Machine-learning estimates, not calculations

Q: What does ML-predicted r2SCAN+rVV10 give for Ce (001) deposited on Pd2Si (10−11) (remark: this method has passed no lab check, and failed one on pairs that react)?
A: The work of separation is 3.14 J/m².

Task: estimate the ML-predicted r2SCAN+rVV10 result for P63/mmc La(0001) on P4/mmm CoPt(001).
Answer: work of separation 4.07 J/m²

Task: estimate the ML-predicted r2SCAN+rVV10 result for a film of orthorhombic Ir2Si (001) on bcc V (110).
Answer: work of separation 5.25 J/m²

Q: What does ML-predicted r2SCAN+rVV10 give for a film of cubic TiIr3 (111) on monoclinic Nb2O5 (100) (remark: this method failed a lab check: work of separation)?
A: The work of separation is 2.11 J/m².

Q: What does ML-predicted r2SCAN+rVV10 give for a film of monoclinic Pt6Si5 (001) on α-Ti2Se (110)?
A: The work of separation is 3.73 J/m².

Task: estimate the ML-predicted r2SCAN+rVV10 result for a film of α-Pt2Si (100) on orthorhombic Nb3B4 (001).
Answer: work of separation 3.91 J/m²

Task: estimate the ML-predicted r2SCAN+rVV10 result for a film of NaTl-type LiGa (111) on fcc Co (110).
Answer: work of separation 2.47 J/m²

Task: estimate the ML-predicted r2SCAN+rVV10 result for a film of hexagonal NbB2 (10-11) on orthorhombic IrGe (011).
Answer: work of separation 2.48 J/m²

Task: estimate the ML-predicted r2SCAN+rVV10 result for a film of hexagonal La (0001) on fcc Pt (111).
Answer: work of separation 4.58 J/m²

Task: estimate the ML-predicted r2SCAN+rVV10 result for a film of tetragonal MoO2 (101) on orthorhombic CaTi2O4 (001).
Answer: work of separation 2.94 J/m²

Task: estimate the ML-predicted r2SCAN+rVV10 result for a film of orthorhombic La3TaO7 (100) on orthorhombic perovskite NaMgF3 (101).
Answer: work of separation 0.83 J/m²

Q: What does ML-predicted r2SCAN+rVV10 give for a film of trigonal Hf2N2S (0001) on α-ThSiO4 (100)?
A: The work of separation is 1.55 J/m².

Q: What does ML-predicted r2SCAN+rVV10 give for I4/mmm Sr2TiO4(001) on Pm-3m SrZrO3(110)?
A: The work of separation is 0.97 J/m².

Q: What does ML-predicted r2SCAN+rVV10 give for a film of orthorhombic ScGe (111) on cubic LiBr (110) (remark: this method failed a lab check: work of separation)?
A: The work of separation is 0.38 J/m².

Q: What does ML-predicted r2SCAN+rVV10 give for a film of L12 Ni3Si (100) on monoclinic Nb2Se (001)?
A: The work of separation is 2.66 J/m².

Q: What does ML-predicted r2SCAN+rVV10 give for a film of cubic BP (111)B on orthorhombic RuAs2 (001)?
A: The work of separation is 2.4 J/m².